LiCa<sub>2</sub>GaTe<sub>4</sub> [I-42m], Li_Ca + Ca_Li antisite pair, charge: 0 by ML-r2SCAN+rVV10 => energy to exchange two nearby atoms 0.5 eV
Sr<sub>3</sub>Bi<sub>2</sub>Al<sub>2</sub>O<sub>3</sub> [P6<sub>3</sub>], Bi_Sr + Sr_Bi antisite pair, charge: 0 by ML-DFT-r2SCAN => energy to exchange two nearby atoms 4.9 eV
C12H8N4O [Fdd2], C and H on each other's sites, charge: 0 by ML-DFT-r2SCAN => energy to exchange two nearby atoms 0.6 eV
Al<sub>3</sub>Au<sub>5</sub> [P4/mmm], Al_Au + Au_Al antisite pair, charge: 0 by ML-DFT-r2SCAN => energy to exchange two nearby atoms 0.5 eV
SiBe<sub>12</sub> [I4/mmm], Be_Si + Si_Be antisite pair, charge: 0 by ML-DFT-r2SCAN => energy to exchange two nearby atoms 0.3 eV
Pt<sub>2</sub>InSb [P-6m2], Pt_Sb + Sb_Pt antisite pair, charge: 0 by ML-DFT-r2SCAN => energy to exchange two nearby atoms 2.6 eV
ordered W<sub>0.75</sub>Mo<sub>0.25</sub>Se<sub>2</sub> [P-6m2], Mo_W + W_Mo antisite pair, charge: 0 by ML-r2SCAN+rVV10 => energy to exchange two nearby atoms 0.0 eV
FeTe2 [Pnnm], Fe and Te on each other's sites, charge: 0 by ML-DFT-r2SCAN => energy to exchange two nearby atoms 4.7 eV
Mg<sub>3</sub>Sb<sub>4</sub>As<sub>4</sub>Se<sub>3</sub> [R-3m], Sb_Se + Se_Sb antisite pair, charge: 0 by ML-r2SCAN+rVV10 => energy to exchange two nearby atoms 1.1 eV
LaCoAs<sub>2</sub> [Cc], Co_La + La_Co antisite pair, charge: 0 by ML-DFT-r2SCAN => energy to exchange two nearby atoms 4.3 eV
Fe<sub>25</sub>Pt<sub>6</sub>GeN<sub>8</sub> [Pm-3m], Fe_Pt + Pt_Fe antisite pair, charge: 0 by ML-DFT-r2SCAN => energy to exchange two nearby atoms 1.0 eV
Sc<sub>2</sub>TiO<sub>5</sub> [Pnma], Sc_Ti + Ti_Sc antisite pair, charge: 0 by ML-DFT-r2SCAN => energy to exchange two nearby atoms 1.6 eV